Formula	Symmetry	Functional	Plasma energy [eV]
orthorhombic Hf$_5$Ge$_6$As$_4$Rh$_{15}$	Pmmm	ML-DFT (r2SCAN)	2.7